Surrogate-model predictions

Formula; System; Theory; Eb for Lu(Hf) (q = 0) + Oᵢ (q = +2) -> (Lu(Hf)–Oᵢ) (q = +2) (energy released on pairing) [eV]
monoclinic HfO₂; substitutional Lu on the Hf site next to an O self-interstitial; estimated DFT-HSE06; 0.68